Surrogate-model predictions

| compound | functional | remark | work of separation [J/m²] |
|---|---|---|---|
| film of V3Si(110) on MgV2O6(001) | ML-predicted r2SCAN+rVV10 | this method failed a lab check: work of separation | 3.1 |
| I4/m Nb5Te4(110) on Cmcm ZrSi2(001) | ML-predicted r2SCAN+rVV10 | - | 1.7 |
| R-3m CaCN2(11-20) on F-43m ZnS(110) | ML-predicted r2SCAN+rVV10 | - | 0.8 |
| Sn(100) on MgF2(100) (rutile structure) | ML-predicted r2SCAN+rVV10 | this method failed a lab check: a work of adhesion's change between two substrates | 0.3 |
| film of WB2(0001) on BaCO3(100) | ML-predicted r2SCAN+rVV10 | this method failed a lab check: work of separation | 1.1 |
| Fm-3m Rh(111) on P-3m1 Ta2C(01-11) | ML-predicted r2SCAN+rVV10 | - | 5 |
| film of Ta(100) on Ca4As2O(103) | ML-predicted r2SCAN+rVV10 | this method failed a lab check: work of separation | 1.8 |
| film of Cu2GeS3(010) on SrO(100) | ML-predicted r2SCAN+rVV10 | - | 0.8 |
| Fm-3m Al(100) on P63/mmc ScTe(10-11) | ML-predicted r2SCAN+rVV10 | - | 1.8 |
| film of NbO(100) on TbN(100) | ML-predicted r2SCAN+rVV10 | this method failed a lab check: work of separation | 2.9 |
| film of CoSi(110) on Ir(100) | ML-predicted r2SCAN+rVV10 | - | 4.6 |
| film of NbAs(001) on BeS(100) | ML-predicted r2SCAN+rVV10 | this method failed a lab check: work of separation | 2.7 |
| film of Ni2Si(100) on ZrTe(11-20) | ML-predicted r2SCAN+rVV10 | - | 2.7 |
| Pm-3m PrHg(111) on Pm-3m TmAu(100) | ML-predicted r2SCAN+rVV10 | - | 2.2 |
| Fm-3m Cs2TeBr6(100) on Pm-3m PbTiO3(100) | ML-predicted r2SCAN+rVV10 | - | 0.2 |
| film of β-Co(110) on RbBr(110) | ML-predicted r2SCAN+rVV10 | this method failed a lab check: work of separation | 0.4 |
| film of Cd(0001) on Pt(111) | ML-predicted r2SCAN+rVV10 | - | 2.7 |
| film of Ti2C(110) on B6As(10-11) | ML-predicted r2SCAN+rVV10 | this method failed a lab check: work of separation | 4.6 |
| film of TmMg(100) on AuI(001) | ML-predicted r2SCAN+rVV10 | this method failed a lab check: work of separation | 2.2 |
| Ba(110)/ZnTiO3(0001) (ilmenite structure) interface | ML-predicted r2SCAN+rVV10 | this method failed a lab check: a work of adhesion's change between two substrates | 1.8 |
| film of ThO2(111) on MgSb2O6(001) | ML-predicted r2SCAN+rVV10 | - | 1.6 |
| film of La2Zr2O7(110) on CrSi2(10-10) | ML-predicted r2SCAN+rVV10 | - | 1.4 |
| film of TiPtSn(110) on MgH2(100) | ML-predicted r2SCAN+rVV10 | - | 1.7 |
| film of Nb4AlC3(0001) on Nb3Pt(100) | ML-predicted r2SCAN+rVV10 | - | 5 |
| Fd-3m ScNi2(111) on P4/mbm YB4(110) | ML-predicted r2SCAN+rVV10 | - | 4.1 |
| P42/mnm IrO2(101) on Cmcm CaTi2O4(021) | ML-predicted r2SCAN+rVV10 | - | 4.3 |
| Pnma PtSi(011) on P63/mmc Tc(0001) | ML-predicted r2SCAN+rVV10 | - | 3.4 |
| P6/mmm LaGa2(0001) on F-43m BAs(111)B | ML-predicted r2SCAN+rVV10 | this method failed a lab check: work of separation | 2.4 |
| I4/mcm Ta5Ge3(110) on Cmc21 WP2(021) | ML-predicted r2SCAN+rVV10 | - | 3.8 |
| film of HoTl(100) on hexagonal MoTe2(0001) | ML-predicted r2SCAN+rVV10 | this method failed a lab check: work of separation | 1.4 |
| film of Fe2B(001) on Sb2Te3(0001) | ML-predicted r2SCAN+rVV10 | this method failed a lab check: work of separation | 1.7 |
| film of Ra(100) on Ba4Sb2O(001) | ML-predicted r2SCAN+rVV10 | this method failed a lab check: work of separation | 0.7 |